Neural-network predictions for known or invented materials (not simulated directly).

Lu2Pd2In (P4/mbm) was studied in ML-DFT-r2SCAN, where its plasma energy ħω_p equals 4.19 eV.
SrMgBiAsF4 (P212121, no. 19) was studied in ML-DFT-r2SCAN, where its static dielectric constant κ equals 18.8.
Within ML-DD-RSH-CAM, molybdenum replacing lithium in LiPrO2 (P21/c, no. 14) (remark: further charges may be stable; 4f levels left out) is found to have an ε(0/1-) − Ev of 5.14 eV.
Within ML-DFT-r2SCAN, InP3N6 (Ia-3, no. 206) is found to have an electronic part of the relative permittivity at the r²SCAN level of 5.06.
Within ML-DFT-r2SCAN, Al2O3 with a Mn3Co overlayer, interfacial oxygen 2 nm⁻² (remark: a learned potential made the glass) is found to have an unrelaxed interfacial separation energy per unit area of 2.05 J m⁻².
Sulfur diffusing interstitially in Be7Zn21Ga2PdS32 (P-1, no. 2) (path: the easiest) was studied in ML-HSE06 on a learned potential's paths, where its migration energy barrier equals 0.82 eV.
Within ML-r2SCAN with HSE06 band edges, the Rh2Si/H-terminated diamond(100) contact (remark: this method failed a lab check) is found to have a Schottky barrier height for electrons of 4.91 eV.
Al2O3 with a crystalline MoZrC2 overlayer, interfacial oxygen 4.5 nm⁻² was studied in ML-DFT-r2SCAN (remark: a learned potential made the glass; this method failed a lab check), where its Φm,eff equals 4.10 eV.
TbO3Bi5 (R3m, no. 160) was studied in ML-r2SCAN+rVV10, where its formation energy from the elements equals -1.31 eV per atom.
SrAl2Ag (Cmcm, no. 63) was studied in ML-DFT-r2SCAN, where its electrical resistivity at 300 K equals 18.7 μΩ·cm.
Within an ML model of the study of adsorption in HSE06+D4 (starting from r2SCAN's structures), the Y2Cu2In(013) surface (Immm, no. 71) is found to have a H adsorption energy (HSE06+D4) of -0.98 eV.
glassy Ge17As7Si9Te67 was studied in ML-r2SCAN+rVV10 (remark: a learned potential made the glass), where its volumetric mass density equals 5.11 g cm⁻³.
Within an ML model of a dielectric-dependent hybrid+SOC, the interface of SrZrO3 with Sr0.5Pb0.5Zr0.75Ti0.25O3 (substrate: Ba0.5Pb0.5Zr0.5Ge0.5O3(001)) (remark: this method failed a lab check) is found to have a conduction band offset ΔEc (positive if lower in SrZrO3) of -1.10 eV.
As3VRh2 (Cmmm, no. 65) was studied in ML-DFT-r2SCAN, where its plasma energy ħω_p equals 2.92 eV.
Within ML-r2SCAN+rVV10, the Ba3Zn2(110) surface (P4/mbm, no. 127) is found to have a WF of 2.44 eV.
the SrPtAs(100) surface (I41md, no. 109) was studied in ML-DFT-r2SCAN, where its WF equals 3.64 eV.
Within ML-DFT-r2SCAN, Ta3Mo (P4/nmm) is found to have a bulk modulus B of 217 GPa.
Within ML-r2SCAN+rVV10, amorphous As16Te53S31 (remark: a learned potential made the glass) is found to have an E-modulus of 17.6 GPa.
Within ML-r2SCAN+rVV10 with HSE06 band edges, the LaAlO3(11−20)/Ce(001) interface is found to have a Schottky barrier height for electrons of 0.87 eV.
Within ML-DFT-r2SCAN, the Mo9Ti3N4(10-10) surface (P63/mmc, no. 194) is found to have an E_surf of 2.57 J m⁻².
Within ML-DFT-r2SCAN, (Ge,Y)Ox-inserted amorphous SiO2/HfO2 (inserted cations: 75% Ge, 25% Y) (remark: a learned potential made the glass; this method failed a lab check; the HfO2 is largely crystalline) is found to have a gate threshold voltage shift of -0.118 V.
Within ML-r2SCAN+rVV10 with HSE06 band edges, hexagonal LaCu2(10-10)/tetragonal Zn3P2(100) (remark: this method failed a lab check) is found to have a Schottky barrier height for electrons of 0.78 eV.
The (110) surface of SeTaC2 (P4/mmm) was studied in ML-r2SCAN+rVV10, where its WF equals 4.32 eV.
Within ML-DFT-r2SCAN, InGa14SbO24 (P1, no. 1) is found to have a formation energy from the elements of -1.98 eV per atom.